Estimated by a model fitted to DFT

Ce(111) on a SiO2(100) (rutile type) substrate by ML-r²SCAN+rVV10 (remark: this method failed a lab check: a work of adhesion's change between two substrates) → work of separation 1.28 J/m²
Al(100) grown on NdHg(111) by ML-r²SCAN+rVV10 → work of separation 2.03 J/m²
Ni3B(001) grown on TiO(201) by ML-r²SCAN+rVV10 → work of separation 3.41 J/m²
ZrSiO4(110) grown on BaSb2O6(11-20) by ML-r²SCAN+rVV10 → work of separation 1.34 J/m²
BaNbO3(100) grown on Mn2Au(110) by ML-r²SCAN+rVV10 → work of separation 1.64 J/m²
RbHoSe2(10-14) grown on ZnTe(110) by ML-r²SCAN+rVV10 → work of separation 0.4 J/m²
Pm-3m TbMg(110) on P63/mmc Li3P(0001) by ML-r²SCAN+rVV10 (remark: this method failed a lab check: work of separation) → work of separation 0.86 J/m²
Fm-3m LaBi(100) on P-3m1 Ti2O(0001) by ML-r²SCAN+rVV10 → work of separation 2.1 J/m²
SiTe2(01-11) grown on Ir(110) by ML-r²SCAN+rVV10 → work of separation 3.34 J/m²
ScAl3(111) grown on MgI2(0001) by ML-r²SCAN+rVV10 (remark: this method failed a lab check: work of separation) → work of separation 0.27 J/m²
P63/mmc C(0001) on P-3m1 PtSe2(0001) by ML-r²SCAN+rVV10 → work of separation 0.34 J/m²
Mn2Au(103) grown on Nb3Sn(111) by ML-r²SCAN+rVV10 → work of separation 2.91 J/m²